formula  space group  system  method  remark  result
CuCoRhF6  Pc  -  ML-r2SCAN+U  -  predicted energy gap 0.13 eV
CaSr3Ru4O12  Im-3  Sr and Ru on each other's sites, charge: 0  ML-r²SCAN  -  ΔE for site exchange of a nearby atom pair 4.27 eV
Na2MnZr3O2F12  Imm2  -  ML-PBEsol+U  -  high-frequency dielectric constant ε∞ 2.60
Ba2Zr2CuBiS6  Cmc21, no. 36  -  ML-r²SCAN  -  unscreened plasma frequency 1.44 eV
CaVO3F  P-62c, no. 190  (21-31)-oriented surface, from the bulk band edges  ML-HSE  -  IP 8.81 eV
GaAs/In0.125Ga0.875As0.125Sb0.875 heterostructure on GaP(001)  -  -  ML-HSE06 with spin–orbit coupling  this method failed a lab check  VBM of the first layer relative to the second layer -1.13 eV
amorphous Si70La21Al9 oxynitride with 22% N  -  -  ML-r2SCAN with HSE06's shift  a learned potential made the glass; this method failed a lab check  predicted optical gap E_opt from Tauc extrapolation 5.33 eV
P-3m1 MgBr2(0001) on P42/mnm SnO2(110)  -  -  ML-r2SCAN+rVV10 with HSE06 band edges  -  VBM of the film relative to the substrate 1.06 eV
MnPt2  Pnma, no. 62  platinum vacancy migration, path: the easiest  ML-r2SCAN on a learned potential's paths  -  barrier height for migration 1.43 eV
Pb2BeWO6  P212121, no. 19  (0 0 1)-oriented surface  ML-r2SCAN+U  -  surface energy 0.46 J m-2
In0.0625Ga0.9375Sb/GaAs0.1875Sb0.8125 on InAs0.6875Sb0.3125(001)  -  -  ML-HSE06 with spin–orbit coupling  this method failed a lab check  CBM of the second layer relative to the first layer -0.16 eV
Pt2CrAl  Fm-3m, no. 225  (1 1 0)-oriented surface  ML-RPBE  -  RPBE adsorption energy of H -0.26 eV
sodium nickel trifluoride  Pm-3m, no. 221  -  ML-r2SCAN+U  without LO-TO splitting  maximum zone-center phonon frequency (no LO-TO splitting) 486 cm^-1
SbWMoO6  P21, no. 4  -  ML-r2SCAN+U and HSE06  -  high-frequency dielectric constant ε∞ 6.09
TaTi2Al4VFe4Co4  P-4m2, no. 115  -  ML-r²SCAN  -  shear modulus 146 GPa
a-Lu0.6Ge0.4O1.7/4H-SiC  -  -  ML-r2SCAN with hybrid band edges  a learned potential made the glass; this method failed a lab check  CBM of the insulator relative to the semiconductor 0.20 eV
SrPrEuNbO6  P-1  (101) surface  ML-r²SCAN  4f levels left out  IP 1.83 eV
Li2MgBr4  Cmmm, no. 65  selenium incorporated on the bromine sublattice, at the defect's most favorable μ limit  ML-r2SCAN with HSE06 band edges  further charges may be stable  defect formation energy at mid-gap 0.62 eV
Ca2Ag3Zn  Cm, no. 8  -  ML-r²SCAN  -  bulk modulus K 53 GPa
amorphous Si93Y7 oxide  -  -  an ML model of a learned potential  -  mass density ρm 2.35 g/cm³
AgAlTe2(110)/LaCuO2(01-12) interface  -  -  ML-r2SCAN+rVV10  this method failed a lab check  interface separation energy 0.78 J m-2
Be2PbGeAs4  I-4, no. 82  -  ML-HSE  -  predicted energy gap 0.50 eV
RhPd4  R-3m, no. 166  (01-15)-oriented surface  ML-r²SCAN  -  work function φ 5.07 eV
Be3LaMn2Ti2O12  P1, no. 1  -  ML-r2SCAN+U  -  bulk modulus K 186 GPa
Sr3AgGa2O8  Pmm2, no. 25  -  ML-HSE  -  predicted energy gap 0.61 eV
Mg3MoN4  Pmn21, no. 31  gadolinium incorporated on the magnesium sublattice  ML-r2SCAN with HSE06 band edges  further charges may be stable; 4f levels left out  (0/+) charge transition level above the VBM 3.41 eV
Fm-3m Al(100) on R-3m Sr3P2O8(01-12), fit 2  -  -  ML-r2SCAN+rVV10 with HSE06 band edges  this method failed a lab check  electron barrier height 2.77 eV
TlPtIr2O6  Cmmm, no. 65  -  ML-GGA-PBEsol  -  predicted energy gap 0.00 eV
Nb3Cl7  Cmce, no. 64  (4 0 1)-oriented surface  ML-r²SCAN  -  IP 5.43 eV
K2Cu2HfTe4  C222, no. 21  zinc in an interstitial position  an ML model of the study of a defect (r2SCAN, against HSE06's band edges)  further charges may be stable  ΔEf of the defect at midgap under optimal growth conditions for its formation 2.24 eV
Ga4SbAs3  P-43m  Si on Ga's site, in the growth that favours it most  ML-r2SCAN+rVV10 with HSE06 band edges  further charges may be stable  defect formation energy at mid-gap 0.45 eV
amorphous Hf0.8Ga0.2O1.16N0.5 on GaN  -  -  ML-r2SCAN with hybrid band edges  a learned potential made the glass; this method failed a lab check  CBM of the insulator relative to the semiconductor 1.11 eV